## monoclinic Cs4K2Co3Sn6O18 in No. 13
ML-r2SCAN+U results
magnetic moment: 0.00 μB/atom